Estimated by a model fitted to DFT

compound; case; functional; result
SiC; substitutional Ni on the Si sublattice diffusing with a Si vacancy in the -1 charge state, 4H; ML-estimated r2SCAN; diffusion barrier 3.31 eV
zinc-blende CdTe; Te-site C with an adjacent Te vacancy in charge state -2; estimated r2SCAN; energy barrier for diffusion (excluding formation) 1.83 eV